Q: What does ML-r2SCAN give for La₂Mg₁₂Cu₇ intermetallic in #174?
A: The worst-axis resistivity scaling figure of merit ρ_0 × λ is 25.0 ×10⁻¹⁶ Ω m².

Q: What does ML-r2SCAN give for AgZn₅ intermetallic in #65?
A: The worst-axis resistivity scaling figure of merit ρ_0 × λ is 8.8 ×10⁻¹⁶ Ω m².

Q: What does ML-r2SCAN give for ZnIn₃Ga₃Au₄ intermetallic in #25?
A: The worst-axis resistivity scaling figure of merit ρ_0 × λ is 16.9 ×10⁻¹⁶ Ω m².

Q: What does ML-r2SCAN give for lithium niobium carbide (Li₃NbC₄) in #162?
A: The worst-axis resistivity scaling figure of merit ρ_0 × λ is 132 ×10⁻¹⁶ Ω m².

Q: What does ML-r2SCAN give for Ca₂Ni₂Ru₃ intermetallic in #12?
A: The worst-axis resistivity scaling figure of merit ρ_0 × λ is 48.3 ×10⁻¹⁶ Ω m².

Q: What does ML-r2SCAN give for YZrNbCoNi₂B₄ in #69?
A: The worst-axis resistivity scaling figure of merit ρ_0 × λ is 22.6 ×10⁻¹⁶ Ω m².

Q: What does ML-r2SCAN give for HoInSn in P63mc?
A: The worst-axis resistivity scaling figure of merit ρ_0 × λ is 98 ×10⁻¹⁶ Ω m².

Task: estimate the ML-r2SCAN result for Sn6CrTe2 in P-62m.
Answer: worst-axis resistivity scaling figure of merit ρ_0 × λ 42.2 ×10⁻¹⁶ Ω m²

Task: estimate the ML-r2SCAN result for palladium indium oxide (Pd₃InO₆) in #65.
Answer: worst-axis resistivity scaling figure of merit ρ_0 × λ 89 ×10⁻¹⁶ Ω m²

Q: What does ML-r2SCAN give for V₃Mn₂Al₂ intermetallic in #166?
A: The worst-axis resistivity scaling figure of merit ρ_0 × λ is 90 ×10⁻¹⁶ Ω m².

Task: estimate the ML-r2SCAN result for calcium iridium boride (Ca₂IrB) in #38.
Answer: worst-axis resistivity scaling figure of merit ρ_0 × λ 41.8 ×10⁻¹⁶ Ω m²

Task: estimate the ML-r2SCAN result for Ba5Ca10In3P6 in P-1.
Answer: worst-axis resistivity scaling figure of merit ρ_0 × λ 504 ×10⁻¹⁶ Ω m²

Q: What does ML-r2SCAN give for YPd₂Ga intermetallic in #62?
A: The worst-axis resistivity scaling figure of merit ρ_0 × λ is 23.6 ×10⁻¹⁶ Ω m².

Task: estimate the ML-r2SCAN result for ordered NiCoGe₀.₅Sn₀.₅ in #26.
Answer: worst-axis resistivity scaling figure of merit ρ_0 × λ 29.6 ×10⁻¹⁶ Ω m²

Task: estimate the ML-r2SCAN result for Mg₃Nb₄Ga₄ intermetallic in #71.
Answer: worst-axis resistivity scaling figure of merit ρ_0 × λ 39.8 ×10⁻¹⁶ Ω m²

Q: What does ML-r2SCAN give for yttrium titanium hydride (Y₃TiH₃) in #148?
A: The worst-axis resistivity scaling figure of merit ρ_0 × λ is 68 ×10⁻¹⁶ Ω m².

Task: estimate the ML-r2SCAN result for tungsten selenide (W₂Se₃) in #11.
Answer: worst-axis resistivity scaling figure of merit ρ_0 × λ 142 ×10⁻¹⁶ Ω m²

Q: What does ML-r2SCAN give for LaY₂Ta intermetallic in #160?
A: The worst-axis resistivity scaling figure of merit ρ_0 × λ is 36.0 ×10⁻¹⁶ Ω m².

Task: estimate the ML-r2SCAN result for V₃B₃C in #63.
Answer: worst-axis resistivity scaling figure of merit ρ_0 × λ 21.4 ×10⁻¹⁶ Ω m²

Task: estimate the ML-r2SCAN result for thorium nickel phosphide (Th₂NiP₂) in #115.
Answer: worst-axis resistivity scaling figure of merit ρ_0 × λ 41.5 ×10⁻¹⁶ Ω m²

Q: What does ML-r2SCAN give for Sr₂Cu₄GeP₃ in #115?
A: The worst-axis resistivity scaling figure of merit ρ_0 × λ is 49.3 ×10⁻¹⁶ Ω m².

Task: estimate the ML-r2SCAN result for SrRu₂Ga₉ intermetallic in #191.
Answer: worst-axis resistivity scaling figure of merit ρ_0 × λ 29.1 ×10⁻¹⁶ Ω m²

Q: What does ML-r2SCAN give for Ca₅AlZn₆Sb₃Pd₄ in #6?
A: The worst-axis resistivity scaling figure of merit ρ_0 × λ is 71 ×10⁻¹⁶ Ω m².

Q: What does ML-r2SCAN give for TbNi₄Au intermetallic in #62?
A: The worst-axis resistivity scaling figure of merit ρ_0 × λ is 18.5 ×10⁻¹⁶ Ω m².

Q: What does ML-r2SCAN give for Ti₈Cu₁₂Ru₃Au intermetallic in #25?
A: The worst-axis resistivity scaling figure of merit ρ_0 × λ is 49.0 ×10⁻¹⁶ Ω m².

Q: What does ML-r2SCAN give for Ca₂PdGa₃ intermetallic in #194?
A: The worst-axis resistivity scaling figure of merit ρ_0 × λ is 21.4 ×10⁻¹⁶ Ω m².

Task: estimate the ML-r2SCAN result for Cr3Co7Ga6 in P-4m2.
Answer: worst-axis resistivity scaling figure of merit ρ_0 × λ 51 ×10⁻¹⁶ Ω m²

Q: What does ML-r2SCAN give for CaCo₂Ga intermetallic in #123?
A: The worst-axis resistivity scaling figure of merit ρ_0 × λ is 58 ×10⁻¹⁶ Ω m².

Task: estimate the ML-r2SCAN result for bismuth plutonium sulfide (BiPu₂S₆) in #71.
Answer: worst-axis resistivity scaling figure of merit ρ_0 × λ 307 ×10⁻¹⁶ Ω m²

Task: estimate the ML-r2SCAN result for Ba5Au3 in P63/mcm.
Answer: worst-axis resistivity scaling figure of merit ρ_0 × λ 41.2 ×10⁻¹⁶ Ω m²

Task: estimate the ML-r2SCAN result for GdNi₂ intermetallic in #191.
Answer: worst-axis resistivity scaling figure of merit ρ_0 × λ 17.5 ×10⁻¹⁶ Ω m²

Q: What does ML-r2SCAN give for TiVAs in Pmmn?
A: The worst-axis resistivity scaling figure of merit ρ_0 × λ is 34.1 ×10⁻¹⁶ Ω m².